# Neural-network predictions for real and hypothetical materials

Calculations on Sr4CrRuO8 [Cmmm] (at 300 K) with ML-r²SCAN+U yield a lattice thermal conductivity κ$_l$ in the absence of isotopic disorder of 5.0 W/m·K.
With ML-r²SCAN+U, we obtain for CaFeO$_4$Sc [#11] (at 300 K) a lattice thermal conductivity κ$_l$ in the absence of isotopic disorder of 6.9 W/m·K.
With ML-DFT-r2SCAN, we obtain for ordered BaSi$_{1.5}$SnGe$_{0.5}$O$_7$ [#9] (at 300 K) a lattice thermal conductivity κ$_l$ in the absence of isotopic disorder of 2.51 W/m·K.
Calculations on MgSO4 [Cmcm] (at 300 K) with ML-DFT-r2SCAN yield a lattice thermal conductivity κ$_l$ in the absence of isotopic disorder of 9.4 W/m·K.
Calculations on CF$_6$TeZr [#1] (at 300 K) with ML-DFT-r2SCAN yield a lattice thermal conductivity κ$_l$ in the absence of isotopic disorder of 0.98 W/m·K.
With ML-DFT-r2SCAN, we obtain for CrLaS$_3$ [#33] (at 300 K) a lattice thermal conductivity κ$_l$ in the absence of isotopic disorder of 3.3 W/m·K.
With ML-DFT-r2SCAN, we obtain for CuFeO2 [P42/n] (at 300 K) a lattice thermal conductivity κ$_l$ in the absence of isotopic disorder of 8.6 W/m·K.
With ML-DFT-r2SCAN, we obtain for wurtz-stannite Ag$_2$CdS$_4$Sn (at 300 K) a lattice thermal conductivity κ$_l$ in the absence of isotopic disorder of 0.77 W/m·K.
With ML-DFT-r2SCAN, we obtain for AsLaNaO$_6$Sc [#4] (temperature: 300) an isotropic average of the lattice thermal conductivity tensor at 300 K without isotopic disorder (phonon Boltzmann equation, r2SCAN meta-GGA) of 3.4 W/m·K.
With ML-DFT-r2SCAN, we obtain for Al$_3$BC [#185] an isotropic average of the lattice thermal conductivity tensor at 300 K without isotopic disorder (phonon Boltzmann equation, r2SCAN meta-GGA) of 23.1 W/m·K.
Calculations on MgIn2GeO6 [R3] (at 300 K) with ML-DFT-r2SCAN yield a lattice thermal conductivity κ$_l$ in the absence of isotopic disorder of 10.4 W/m·K.
Calculations on Ga$_9$Mn$_7$O$_{34}$TiZr$_3$ [#9] (at 300 K) with ML-DFT-r2SCAN yield a lattice thermal conductivity κ$_l$ in the absence of isotopic disorder of 4.9 W/m·K.